crystal & space group & system & theory & remark & result \\
\hline
amorphous Hf$_{0.57}$Sc$_{0.26}$Ti$_{0.09}$Y$_{0.08}$O$_{1.83}$ & - & - & ML-DFT (r2SCAN) & a learned potential made the glass & static dielectric constant ε$_0$ 20.3 \\
YScNi$_2$Bi$_2$ intermetallic & Pm & - & ML-r²SCANh & - & formation enthalpy -0.77 eV atom⁻¹ \\
Re & P6$_3$/mmc & dilute solid solution of indium & ML-DFT (r2SCAN) & - & impurity solution energy relative to its pure element 1.60 eV \\
MoN/H-terminated diamond(111) Schottky junction & - & - & ML-r²SCAN with HSE06 band edges & this method failed a lab check & n-type Schottky barrier 4.70 eV \\
K4Zr6Ga28Ir & P42/mmc & - & ML-DFT-PBEsol & - & estimated energy band gap 0.00 eV \\
BaY$_2$Sn$_2$Se (barium yttrium tin selenide) & Pmmn & - & ML-r²SCAN+rVV10 & - & estimated energy band gap 0.00 eV \\
CaAl$_2$C$_2$ (calcium aluminum carbide) & P6$_3$/mmc & (0001) face & ML-DFT (r2SCAN) & - & H adsorption energy (r2SCAN) -0.66 eV \\
YBa$_2$P (yttrium barium phosphide) & Cmcm & - & ML-r²SCAN+rVV10 & - & formation enthalpy -0.78 eV atom⁻¹ \\
amorphous SiO2/HfO2 with an oxide layer of 75% Sn and 25% B & - & - & ML-DFT (r2SCAN) & a learned potential made the glass; this method failed a lab check; the HfO2 is largely crystalline & threshold voltage shift -0.041 V \\
MgSe/GaAs heterojunction (substrate: InP(001)) & - & - & ML-HSE06 with spin–orbit coupling & this method failed a lab check & conduction-band offset (second layer minus the first layer) -0.77 eV \\
ordered AuIn$_{0.5}$Ga$_{0.5}$ (101) & P2$_1$/m & - & ML-r²SCAN+rVV10 & - & electron work function 4.40 eV \\
ML WSi$_2$N$_4$/Td-MoTe$_2$ interface & - & - & ML-r²SCAN+rVV10 with HSE06 band edges & this method failed a lab check & n-type Schottky barrier 1.68 eV \\